Machine-learning estimates, not calculations

ML-estimated HSE06 run on BeO, Fe_i, q = +3, wurtzite finished: migration barrier = 1.79 eV
ML-estimated r2SCAN run on LiTaO3, diffusing Bi interstitials with charge +1, rhombohedral finished: migration barrier = 1.32 eV
estimated HSE06 run on MoS2, Cl atom at an interstitial site, q = -1, bulk 2H finished: migration enthalpy = 0.96 eV
ML-estimated r2SCAN run on fcc Au, Nb(Au) diffusing via V(Au) finished: kinetic barrier to long-range diffusion = 1.06 eV
estimated r2SCAN run on MgO (space group Fm-3m), C hopping via vacancies, rock-salt, on O's site, paired with a vacancy of O, charge +2 finished: long-range migration barrier = 3.05 eV
ML-predicted r2SCAN run on Sc2O3 (space group Ia-3), F migration by the interstitial mechanism, bixbyite, charge -1 finished: kinetic barrier to long-range diffusion = 1.57 eV
ML-estimated HSE06 run on zinc-blende GaSb, diffusing Nb interstitials in charge state +3 finished: rate-limiting migration barrier = 1.52 eV
surrogate HSE06 run on 4H-SiC, -3 state of substitutional Mg on the Si sublattice diffusing with a Si vacancy finished: migration barrier = 3.53 eV